Estimates for ideal, clean interfaces

With estimated r2SCAN+rVV10, we obtain for Fd-3m Bi2Ru2O7(111) on I4/mmm NbPd3(101) a W_sep of 4.24 J m-2.

With estimated r2SCAN+rVV10, we obtain for hexagonal SrAgP(10-10)/hexagonal InN(10-10) a W_sep of 0.91 J m-2.

With estimated r2SCAN+rVV10, we obtain for P-31m SrSb2O6(10-11) on P63/mmc CaIn2P2(0001) a W_sep of 1.57 J m-2.

Calculations on cubic BP(111)B/orthorhombic AlInN2(010) [wurtzite (10-10)] with estimated r2SCAN+rVV10 yield a W_sep of 2.91 J m-2.

Calculations on rock-salt TbAs(100)/cubic RbF(100) with estimated r2SCAN+rVV10 (remark: this method failed a lab check: work of separation) yield a W_sep of 0.57 J m-2.

Calculations on fcc Co(100)/fcc Ac(111) with estimated r2SCAN+rVV10 yield a W_sep of 2.92 J m-2.

With estimated r2SCAN+rVV10, we obtain for hexagonal Be(10-10)/rhombohedral NaInSe2(11-20) (remark: this method failed a lab check: work of separation) a W_sep of 1.24 J m-2.

Calculations on Ca(111)/Ta-terminated tungsten carbide-type TaN(10−11) with estimated r2SCAN+rVV10 (remark: this method has passed no lab check, and failed one on pairs that react) yield a W_sep of 2.28 J m-2.

With estimated r2SCAN+rVV10, we obtain for Cmcm YGe(001) on Fm-3m GeTe(100) (remark: this method failed a lab check: work of separation) a W_sep of 1.24 J m-2.

Calculations on tetragonal YSi2(001)/tetragonal ScPO4(110) with estimated r2SCAN+rVV10 (remark: this method failed a lab check: work of separation) yield a W_sep of 0.35 J m-2.

Calculations on cubic VN(100)/AlB2-type YSi2(10-10) with estimated r2SCAN+rVV10 yield a W_sep of 1.52 J m-2.

With estimated r2SCAN+rVV10, we obtain for Cr(110)/WSi-terminated W5Si3(110) (remark: this method has passed no lab check, and failed one on pairs that react) a W_sep of 4.61 J m-2.

Calculations on tetragonal PdHg(101)/tetragonal Hf3Si2(110) with estimated r2SCAN+rVV10 yield a W_sep of 3.54 J m-2.

With estimated r2SCAN+rVV10, we obtain for orthorhombic HfSi2(001)/D03 Fe3Si(100) a W_sep of 3.89 J m-2.

Calculations on cubic YIr2(100)/hcp Os(0001) with estimated r2SCAN+rVV10 yield a W_sep of 4.39 J m-2.

Calculations on Pnnm Pd2B(110) on Cmcm HfGe2(001) with estimated r2SCAN+rVV10 yield a W_sep of 2.32 J m-2.

With estimated r2SCAN+rVV10, we obtain for tetragonal Ni2B(211)/β-W(100) a W_sep of 5.36 J m-2.

With estimated r2SCAN+rVV10, we obtain for hexagonal NbN(10-11)/hexagonal AuSn(0001) a W_sep of 2.8 J m-2.

Calculations on Al(001)/Si-terminated Mo3Si(110) with estimated r2SCAN+rVV10 (remark: this method has passed no lab check, and failed one on pairs that react) yield a W_sep of 2.45 J m-2.

Calculations on trigonal TiSe2(0001)/tetragonal CrO2(110) with estimated r2SCAN+rVV10 yield a W_sep of 0.67 J m-2.

Calculations on P63/mmc Tc(10-11) on Cmc21 Cs2S3(110) with estimated r2SCAN+rVV10 (remark: this method failed a lab check: work of separation) yield a W_sep of 1.24 J m-2.

Calculations on cubic LaRh2(100)/orthorhombic InS(100) with estimated r2SCAN+rVV10 (remark: this method failed a lab check: work of separation) yield a W_sep of 2.2 J m-2.

With estimated r2SCAN+rVV10, we obtain for Fd-3m YNi2(110) on Cmcm CaPtO3(110) (remark: this method failed a lab check: work of separation) a W_sep of 4.91 J m-2.

Calculations on orthorhombic ScGe(001)/spinel Mg2GeO4(111) with estimated r2SCAN+rVV10 (remark: this method failed a lab check: work of separation) yield a W_sep of 2.25 J m-2.

With estimated r2SCAN+rVV10, we obtain for tetragonal NbTe4(100)/tetragonal Zr3GeO8(101) (remark: this method failed a lab check: work of separation) a W_sep of 0.57 J m-2.

With estimated r2SCAN+rVV10, we obtain for P21 Te2O5(001) on P63/mmc LiO(0001) a W_sep of 0.81 J m-2.

With estimated r2SCAN+rVV10, we obtain for tetragonal Ta3B2(100)/cubic Si(110) (remark: this method failed a lab check: work of separation) a W_sep of 3.57 J m-2.

Calculations on P63/mmc Ta2AlC(0001) on Pnma GeS(100) with estimated r2SCAN+rVV10 (remark: this method failed a lab check: work of separation) yield a W_sep of 2.83 J m-2.

With estimated r2SCAN+rVV10, we obtain for tetragonal Sn(110)/monoclinic Al2O3(100) (remark: this method failed a lab check: work of separation) a W_sep of 0.32 J m-2.

Calculations on TiAl(101)/OsO2(110) with estimated r2SCAN+rVV10 (remark: this method has passed no lab check, and failed one on pairs that react) yield a W_sep of 4.18 J m-2.

With estimated r2SCAN+rVV10, we obtain for Ca(111) on HfSiO4(101) (zircon structure) (remark: this method failed a lab check: a work of adhesion's change between two substrates) a W_sep of 1.62 J m-2.

With estimated r2SCAN+rVV10, we obtain for Pt(001) on YB6(111) (calcium hexaboride structure) (remark: this method has passed no lab check, and failed one on pairs that react) a W_sep of 3.63 J m-2.